Machine-learning estimates, not calculations

Crystal & Theory & Remark & Result \\
\hline
cubic Fe(110)/tetragonal CdSnP$_{2}$(100) interface & estimated r2SCAN+rVV10 & this method failed a lab check: work of separation & work of interfacial separation 2.4 J m⁻² \\
tetragonal W$_{5}$Si$_{3}$(110)/orthorhombic W$_{2}$C(010) interface & estimated r2SCAN+rVV10 & - & work of interfacial separation 5 J m⁻² \\
CsCl-type HoHg(111)/fluorite-type NiSi$_{2}$(111) interface & estimated r2SCAN+rVV10 & - & work of interfacial separation 2.6 J m⁻² \\
Fm-3m Th(100) on P21/c HfO2(10-1) & estimated r2SCAN+rVV10 & this method failed a lab check: work of separation & work of interfacial separation 1.6 J m⁻² \\
I4/mcm Ir3Si(001) on P-1 HfZrO4(001) [baddeleyite (001)] & estimated r2SCAN+rVV10 & this method failed a lab check: work of separation & work of interfacial separation 1.9 J m⁻² \\
Ag(001)/LaInO$_{3}$(001) & estimated r2SCAN+rVV10 & this method failed a lab check: a work of adhesion's change between two substrates & work of separation (WoS) 1 J m⁻² \\
tetragonal Mo$_{2}$B(001)/pyrite-type CuS$_{2}$(110) interface & estimated r2SCAN+rVV10 & - & work of interfacial separation 4.1 J m⁻² \\
WC-type MoP(0001)/antifluorite Ir$_{2}$P(110) interface & estimated r2SCAN+rVV10 & - & work of interfacial separation 4.8 J m⁻² \\
C49 ZrSi$_{2}$(021)/orthorhombic SrNbO$_{3}$(100) interface & estimated r2SCAN+rVV10 & - & work of interfacial separation 2.1 J m⁻² \\
cubic TmMg(110)/C15 PrMg$_{2}$(110) interface & estimated r2SCAN+rVV10 & - & work of interfacial separation 1.9 J m⁻² \\
Fm-3m HoTe(100) on Pmmn Cu3Sn(001) & estimated r2SCAN+rVV10 & - & work of interfacial separation 1.3 J m⁻² \\
tetragonal AgIn$_{5}$Se$_{8}$(001)/cubic CoO(100) interface & estimated r2SCAN+rVV10 & - & work of interfacial separation 0.8 J m⁻² \\
hexagonal AlN(0001)B/rhombohedral B$_{6}$P(0001) interface & estimated r2SCAN+rVV10 & - & work of interfacial separation 5.2 J m⁻² \\
R-3c Al2O3(0001) on P-3m1 PtS2(0001) & estimated r2SCAN+rVV10 & - & work of interfacial separation 0.5 J m⁻² \\
fluorite-type PtIn$_{2}$(111)/cubic PdCu$_{3}$(111) interface & estimated r2SCAN+rVV10 & - & work of interfacial separation 2.2 J m⁻² \\
cubic KMgF$_{3}$(100)/orthorhombic KNbO$_{3}$(010) interface & estimated r2SCAN+rVV10 & - & work of interfacial separation 0.8 J m⁻² \\
cubic Fe$_{3}$O$_{4}$(110)/hexagonal MoC(10$\bar{1}$0) interface & estimated r2SCAN+rVV10 & - & work of interfacial separation 3 J m⁻² \\
rhombohedral LiPb(11$\bar{2}$0)/cubic LaMg(100) interface & estimated r2SCAN+rVV10 & - & work of interfacial separation 1.5 J m⁻² \\
tetragonal CuAl$_{2}$(110)/hexagonal Ta$_{2}$GaC(0001) interface & estimated r2SCAN+rVV10 & - & work of interfacial separation 4 J m⁻² \\
P63/mmc Os(0001) on Cmcm NbB(001) & estimated r2SCAN+rVV10 & - & work of interfacial separation 5.1 J m⁻² \\
Cu$_{3}$Au(111)/BaWO$_{4}$(101) & estimated r2SCAN+rVV10 & this method failed a lab check: a work of adhesion's change between two substrates & work of separation (WoS) 0.5 J m⁻² \\
B2 TiRe(110)/hexagonal HfB$_{2}$(0001) interface & estimated r2SCAN+rVV10 & - & work of interfacial separation 6.2 J m⁻² \\
tetragonal Ba$_{2}$ZnN$_{2}$(001)/trigonal Te(10$\bar{1}$0) interface & estimated r2SCAN+rVV10 & - & work of interfacial separation 0.7 J m⁻² \\
P-6m2 LiPd(0001) on P4/mcc NbTe4(100) & estimated r2SCAN+rVV10 & - & work of interfacial separation 1.7 J m⁻² \\